Estimated by a model fitted to DFT

## wurtzite beryllia (P63mc, hexagonal), interstitial S diffusion, 2+ charge state
ML-r2SCAN results
migration barrier: 1.78 eV